Values estimated by a neural network for known or invented materials.

[ML-r2SCAN] Ca3Cu2Ga9 intermetallic (Cc): color coordinate L* = 83.7
[ML-r2SCAN] Mg5Au4Sn intermetallic (P4/mmm): color coordinate L* = 95.0
[ML-r2SCAN] ScPt5Ga (P4/mmm): color coordinate L* = 80.5
[ML-r2SCAN] thorium phosphide Th23P6 (Fm-3m): color coordinate L* = 86.8